# Output of a DFT surrogate for known or invented materials

film of hexagonal NbAu$_{2}$(10$\bar{1}$0) on cubic Pd$_{13}$Te$_{3}$(111) by ML-r2SCAN+rVV10 (remark: this method failed a lab check) -> work of separation (WoS) 4.16 J m⁻²